| crystal | method | result |
|---|---|---|
| IrP3(100) [Im-3]/SrTiO3(100) [Pm-3m] interface | ML-r²SCAN+rVV10 with HSE06 band edges | valence band offset ΔEv (positive if lower in SrTiO3) 3.21 eV |
| Ba2ZnAs2(010) [Ibam]/Ga3PO7(11-20) [R3m] interface | ML-r²SCAN+rVV10 with HSE06 band edges | valence band offset ΔEv (positive if lower in Ga3PO7) 3.61 eV |